# Output of a DFT surrogate for possibly hypothetical materials (not first-principles results)

Formula	Symmetry	Method	Shear modulus [GPa]
Ho5Ti3O	I4/mcm	ML-r2SCAN meta-GGA	39.1